Estimates, from a fitted model

For each compound: ML-estimated band gap [eV]; ML-estimated formation enthalpy [eV/atom]
Mo0.12W0.88S2 = 2.09 -0.91
GaO3 = 4.12 -1.22
Ti2Sb2Te4Se3 = 0.26 -0.58
In0.97Al0.03As = 0.47 -0.30
V0.56Ga0.44N = 1.09 -0.87
BaSrMgSb2 = 0.98 -1.07
NdTeO = 1.04 -2.53
SrHgS2 = 2.17 -1.32
Zr2.4Hf0.6N4 = 1.56 -1.79
Sc2AsH3O11 = 4.79 -1.61
Cs2Cu2Bi2Se5 = 0.71 -0.64
Li0.95Na0.05AlO2 (space group I41/amd) = 8.24 -3.08
KCuS2 (space group I-42d) = 1.45 -0.68
Al0.8Ga1.2O3 = 5.87 -2.76
Sn0.42Ni0.58O2 = 1.37 -1.19
AgS8Fe5 (space group C2/m) = 0.31 -0.49